Machine-learning estimates, not calculations

Compound	Case	Method	Remark	Result
polar orthorhombic HfO2	complex of Li at an interstitial site and a vacancy left by a missing O atom at nearest-neighbour separation	estimated HSE06	shallow levels aren't counted	transition level for +3/+1 relative to the VBM 3.46 eV
4H-SiC	Sc_C-V_Si pair	ML-HSE06	-	binding energy associated with Sc_C(-1) + v_Si(-1) → Sc_C–v_Si(-2) 3.81 eV